Machine-learning estimates, not calculations

estimated hybrid DFT (HSE06) predicts that La on In's site next to Zr on In's site in InGaZnO4 (space group P2/m) (an ordered alloy) has a binding energy Eb for neutral defects (positive = bound) of 0.15 eV.